Machine-learning estimates, not calculations

| crystal | space group | case | functional | result |
|---|---|---|---|---|
| wurtzite ZnO | - | Ti on the Zn site beside a Si_Zn substitution | ML-estimated HSE06 | energy released by the reaction Si_Zn(+2) + Ti_Zn(+1) → Si_Zn–Ti_Zn(+3) -0.94 eV |
| SiC | F-43m | In migration by the interstitial mechanism, 3C, charge +1 | estimated HSE06 | long-range migration barrier 2.5 eV |